# Estimates from a network trained on simulations

Y3Lu2Ta4Al3C4 (F-43m, cubic) | ML-r2SCAN meta-GGA | energy of formation: -0.53 eV per atom
Ti4NbV3Zn4C16 (P21/m) | ML-r2SCAN meta-GGA | shear modulus: 142 GPa
amorphous In62Si34Zn4 oxide | ML-r²SCAN+rVV10 (remark: a learned potential made the glass) | Young's modulus: 92 GPa
BaCu2SnS4 (C2), interstitial Ba | ML-HSE06 hybrid DFT (remark: further charges may be stable) | transition level above valence band (+1/0): 1.46 eV
In0.625Al0.25Ga0.125As0.3125P0.6875/GaAs heterostructure, strained to GaP0.3125Sb0.6875 (001) | ML-HSE06 + SOC (remark: this method failed a lab check) | hole barrier from the first layer into the second: -0.50 eV
Mg14AlSb (Amm2, orthorhombic) | ML-HSE06 hybrid DFT | estimated band gap: 0.00 eV
YIn3 contact on InP(110) | ML-r2SCAN meta-GGA | interface energy: 0.25 J/m²
Al2O3/Cd interface | ML-r2SCAN meta-GGA (remark: a learned potential made the glass) | unrelaxed work of separation: 0.45 J/m²
Zn3Ag2OsO6 (P3m1, trigonal), (0001) surface plane | ML-r²SCAN+U | work function: 4.47 eV
Cr2GeVS6 (R3) | ML-HSE06 hybrid DFT | electronic permittivity: 10.9
YTa on amorphous Al2O3 | ML-r2SCAN meta-GGA (remark: a learned potential made the glass) | unrelaxed work of separation: 3.41 J/m²
Ba2Nb3GaWAu (P3m1, trigonal), barium–gold anti-site defect pair, charge: 0 | ML-r2SCAN meta-GGA | energy to exchange two nearby atoms: 3.20 eV